ML estimates for known or invented materials (not simulated directly):

| Crystal | Theory | Remark | Schottky barrier to the conduction band [eV] |
|---|---|---|---|
| monolayer tin monoxide in contact with gold(110) | ML-r²SCAN+rVV10 with HSE06 band edges | this method failed a lab check | 1.60 |
| monolayer bismuth oxyiodide in contact with niobium diselenide | ML-r²SCAN+rVV10 with HSE06 band edges | this method failed a lab check | 0.89 |
| monolayer platinum diselenide in contact with vanadium(110) | ML-r²SCAN+rVV10 with HSE06 band edges | this method failed a lab check | 1.48 |
| monolayer palladium diselenide in contact with zirconium carbide (100) | ML-r²SCAN+rVV10 with HSE06 band edges | this method failed a lab check | 0.86 |
| monolayer MoSi2N4 on TaS2 | ML-r²SCAN+rVV10 with HSE06 band edges | this method failed a lab check | 1.99 |
| monolayer platinum diselenide in contact with antimony(0001) | ML-r²SCAN+rVV10 with HSE06 band edges | this method failed a lab check | 0.41 |
| monolayer WSSe (S side down) on TiS2 | ML-r²SCAN+rVV10 with HSE06 band edges | this method failed a lab check | 1.69 |
| monolayer α-In2Se3 (tetrahedral indium down) in contact with niobium(110) | ML-r²SCAN+rVV10 with HSE06 band edges | this method failed a lab check | 0.49 |
| monolayer hafnium diselenide in contact with nickel ditelluride | ML-r²SCAN+rVV10 with HSE06 band edges | this method failed a lab check | 0.25 |
| monolayer WSSe (S side down) on Mg(0001) | ML-r²SCAN+rVV10 with HSE06 band edges | this method failed a lab check | 0.34 |
| monolayer tin disulfide in contact with titanium(10-11) | ML-r²SCAN+rVV10 with HSE06 band edges | this method failed a lab check | 0.81 |
| monolayer platinum disulfide in contact with 1T-TaS2 | ML-r²SCAN+rVV10 with HSE06 band edges | this method failed a lab check | 0.96 |
| monolayer tin diselenide in contact with thallium(0001) | ML-r²SCAN+rVV10 with HSE06 band edges | this method failed a lab check | 0.04 |
| monolayer ZrS3 on Nb2CS2 | ML-r²SCAN+rVV10 with HSE06 band edges | this method failed a lab check | 1.04 |
| monolayer molybdenum ditelluride in contact with titanium(10-11) | ML-r²SCAN+rVV10 with HSE06 band edges | this method failed a lab check | 0.67 |
| monolayer ZrSe2 on 1T-TaSe2 | ML-r²SCAN+rVV10 with HSE06 band edges | this method failed a lab check | 0.26 |
| monolayer antimony telluride in contact with zirconium ditelluride | ML-r²SCAN+rVV10 with HSE06 band edges | this method failed a lab check | 0.42 |
| monolayer ZrSe2 on Ta2Se | ML-r²SCAN+rVV10 with HSE06 band edges | this method failed a lab check | 0.21 |
| monolayer gallium selenide in contact with cobalt(0001) | ML-r²SCAN+rVV10 with HSE06 band edges | this method failed a lab check | 0.74 |
| monolayer gallium selenide in contact with antimony(0001) | ML-r²SCAN+rVV10 with HSE06 band edges | this method failed a lab check | 0.80 |
| monolayer tin selenide in contact with Nb2CS2 | ML-r²SCAN+rVV10 with HSE06 band edges | this method failed a lab check | 1.57 |
| monolayer WSSe (Se side down) in contact with vanadium(110) | ML-r²SCAN+rVV10 with HSE06 band edges | this method failed a lab check | 0.96 |
| monolayer titanium trisulfide in contact with copper(111) | ML-r²SCAN+rVV10 with HSE06 band edges | this method failed a lab check | 0.19 |
| monolayer hafnium disulfide in contact with titanium(10-10) | ML-r²SCAN+rVV10 with HSE06 band edges | this method failed a lab check | 0.62 |